Estimates from a network trained on simulations for possibly hypothetical materials (not calculations).

| compound | space group | method | conduction-band effective mass [m_e] |
|---|---|---|---|
| Sc2Si2Te3Se3 | P1 | ML-DFT (r2SCAN) | 1.05 |
| monoclinic Cs₃La₂BiS₆ | C2/m, no. 12 | ML-r²SCAN+rVV10 | 0.82 |
| monoclinic K₂ZrMn₃Ag₂S₇ | Cc, no. 9 | ML-DFT (r2SCAN) | 2.8 |
| cubic K₂PdF₆ | Fm-3m, no. 225 | ML-DFT (r2SCAN) | 2.51 |
| monoclinic C₁₆H₁₀N₄O₈Cr₂ | P2₁/c, no. 14 | ML-r²SCAN+rVV10 | 8.8 |
| C8H18N10S2 | P-1 | ML-r²SCAN+rVV10 | 5.1 |
| orthorhombic Sr₂SnS₅ | P2₁2₁2, no. 18 | ML-DFT (r2SCAN) | 0.57 |
| orthorhombic Li₂HfWN₄ | Pmn2₁, no. 31 | ML-DFT (r2SCAN) | 1.29 |
| BiSb3O6 | Cc | ML-DFT (r2SCAN) | 1.11 |
| rhombohedral RbTlCa₂Cl₆ | R3, no. 146 | ML-r²SCAN+rVV10 | 1.43 |
| CsRb3Ag2I6 | C2/m | ML-r²SCAN+rVV10 | 0.35 |
| orthorhombic Mg₂BiInSe₅ | Cmc2₁, no. 36 | ML-HSE06 with spin-orbit coupling where it matters, over all directions | 0.31 |
| CaNiPt3O8 | R-3m | ML-r²SCAN+U | 1.96 |
| orthorhombic LiCdTeCl | I2₁2₁2₁, no. 24 | ML-r²SCAN+rVV10 | 0.29 |
| triclinic B₂₄H₂₄O₂S₆ | P-1, no. 2 | ML-r²SCAN+rVV10 | 4.4 |
| tetragonal P₈PdPtF₂₄ | P4/mmm, no. 123 | ML-HSE06 with spin-orbit coupling where it matters, over all directions | 6.5 |